Output of a DFT surrogate for possibly hypothetical materials (not first-principles results)

| Formula | Space group | System | Theory | Remark | VBM depth below vacuum [eV] |
|---|---|---|---|---|---|
| Zn3BeSe4 | R3m | (0001) surface | ML-r²SCAN+rVV10 | - | 5.84 |
| CsNp(PO4)2 | P-3 | (0001) surface | ML-r2SCAN | - | 5.24 |
| NiTiNb$_{2}$O$_{8}$(12$\bar{3}$1) | P$\bar{3}$ | - | ML-r2SCAN | - | 7.50 |
| Lu$_{5}$Y$_{11}$O$_{24}$(011) | P1 | - | ML-r2SCAN | - | 5.34 |
| BaHfGe$_{2}$O$_{7}$(10$\bar{1}$) | C2 | - | ML-r²SCAN+rVV10 | - | 6.59 |
| BaSrGa$_{2}$Se$_{5}$(51$\bar{1}$) | C2/c | - | ML-r2SCAN | - | 5.31 |
| La$_{2}$SePo$_{2}$(100) | Pnma | - | ML-r2SCAN | - | 4.97 |
| BaMg2WN4 | P3121 | (0001) surface | ML-r2SCAN | - | 3.10 |
| KAlSeS | Cmce | (010) surface | ML-r2SCAN | - | 4.27 |
| Sr$_{3}$TaSb$_{3}$O(001) | Pnma | - | ML-r²SCAN+rVV10 | - | 4.06 |
| In$_{24}$V$_{7}$PO$_{56}$(11$\bar{1}$) | Fmm2 | - | ML-r²SCAN+D4 | - | 6.88 |
| Mn(BF$_{4}$)$_{2}$(001) | Pnma | - | ML-r²SCAN+U | - | 8.96 |
| LiAuSe(10$\bar{1}$) | P2$_{1}$/m | - | ML-r2SCAN | - | 4.93 |
| CaScAgS$_{3}$(101) | Pnma | - | ML-r2SCAN | - | 5.44 |
| SrGa$_{2}$S$_{4}$(0001) | R$\bar{3}$m | - | ML-r²SCAN+rVV10 | - | 5.68 |
| K$_{2}$CdO$_{2}$(24$\bar{1}$) | C2/c | - | ML-r2SCAN | - | 3.11 |
| NiNb$_{2}$O$_{6}$(010) | P$\bar{1}$ | - | ML-r²SCAN+U+rVV10 | - | 7.66 |
| NbVO5 | P4/n | (001) surface | ML-r2SCAN | - | 8.95 |
| Li8HfO6 | R-3 | (0001) surface | ML-r2SCAN | - | 4.20 |
| AcAlS$_{3}$(121) | Pnma | - | ML-r²SCAN+rVV10 | - | 6.03 |
| Sm$_{2}$Te$_{3}$O$_{12}$(0001) | P$\bar{3}$m1 | - | ML-r2SCAN | 4f levels left out | 6.63 |
| KV$_{5}$S$_{8}$(20$\bar{1}$) | C2/m | - | ML-r2SCAN | - | 3.84 |
| CsLuO$_{2}$(10$\bar{1}$4) | R$\bar{3}$m | - | ML-r2SCAN | - | 3.21 |
| KZnYTe$_{3}$(010) | Cmcm | - | ML-r2SCAN | - | 3.43 |
| Tl$_{3}$InSb$_{2}$Te$_{2}$Se$_{4}$(20$\bar{1}$) | C2/m | - | ML-r2SCAN | - | 4.57 |
| KNaCuGe$_{4}$O$_{10}$(01$\bar{1}$) | P$\bar{1}$ | - | ML-r2SCAN | - | 5.79 |
| LiGdTe$_{2}$O$_{8}$(100) | P2/c | - | ML-r2SCAN | - | 6.96 |
| LaFeO3 | Pnma | (121) surface | ML-r²SCAN+U | - | 5.69 |
| Tm$_{3}$Lu$_{3}$O$_{4}$F$_{10}$(100) | Pnma | - | ML-r²SCAN+rVV10 | 4f levels left out | 6.89 |
| Sc$_{2}$Sn$_{2}$S$_{7}$(111) | P2$_{1}$/c | - | ML-r2SCAN | - | 6.28 |
| CuSc$_{3}$O$_{6}$(201) | Pbam | - | ML-r²SCAN+U | - | 6.36 |
| NaLiZnGeO$_{4}$(121) | I$\bar{4}$ | - | ML-r²SCAN+rVV10 | - | 5.82 |